{"compound": "TiH₂ contact to diamond(110)", "method": "ML-r²SCAN with HSE06 band edges", "remark": "this method failed a lab check", "n-SBH [eV]": 4.3}
{"compound": "Mo₂C contact to diamond(111)", "method": "ML-r²SCAN with HSE06 band edges", "remark": "this method failed a lab check", "n-SBH [eV]": 4.3}
{"compound": "Ti2N on GaN(000-1)", "method": "ML-r²SCAN with HSE06 band edges", "remark": "this method failed a lab check", "n-SBH [eV]": 0.8}
{"compound": "Mo₂B contact to Si(111)", "method": "ML-r²SCAN with HSE06 band edges", "remark": "this method failed a lab check", "n-SBH [eV]": 0.5}